Estimates from a network trained on simulations for materials that may not exist.

InGaN (25% In)–AlGaN (56.25% Al) heterointerface on a (10−10) In0.25Al0.125Ga0.625N substrate by ML-HSE06+SOC (remark: this method failed a lab check) => electron barrier from In0.25Ga0.75N into Al0.5625Ga0.4375N 1.02 eV
In0.5625Ga0.4375P0.9375Sb0.0625–Al0.75Ga0.25As0.75Sb0.25 heterointerface on a (001) AlP0.5Sb0.5 substrate by ML-HSE06+SOC (remark: this method failed a lab check) => electron barrier from In0.5625Ga0.4375P0.9375Sb0.0625 into Al0.75Ga0.25As0.75Sb0.25 0.39 eV
AlGaSb (6.25% Al)–Hg0.4375Mg0.5625Se0.8125Te0.1875 heterointerface on a (001) GaAs0.1875Sb0.8125 substrate by ML-HSE06+SOC (remark: this method failed a lab check) => electron barrier from Al0.0625Ga0.9375Sb into Hg0.4375Mg0.5625Se0.8125Te0.1875 -0.64 eV
SiGe (46.875% Ge)–SiGe (12.5% Ge) heterointerface on a (001) Ge substrate by ML-HSE06+SOC (remark: this method failed a lab check) => electron barrier from Si0.53125Ge0.46875 into Si0.875Ge0.125 -0.31 eV
In0.375Ga0.625P0.25Sb0.75–InAlSb (25% In) heterointerface on a (001) GaSb substrate by ML-HSE06+SOC (remark: this method failed a lab check) => electron barrier from In0.375Ga0.625P0.25Sb0.75 into In0.25Al0.75Sb 0.72 eV
In0.1875Al0.8125As0.75P0.25/Al0.0625Ga0.9375As on In0.3375Al0.6625As(110) by ML-HSE06+SOC (remark: this method failed a lab check) => electron barrier from In0.1875Al0.8125As0.75P0.25 into Al0.0625Ga0.9375As -0.51 eV
CdS0.75Te0.25/ZnTe on ZnTe(001) by ML-HSE06+SOC (remark: this method failed a lab check) => electron barrier from CdS0.75Te0.25 into ZnTe 1.24 eV
Al0.625Ga0.375As0.9375Sb0.0625/Al0.5625Ga0.4375As on Ge(110) by ML-HSE06+SOC (remark: this method failed a lab check) => electron barrier from Al0.625Ga0.375As0.9375Sb0.0625 into Al0.5625Ga0.4375As 0.07 eV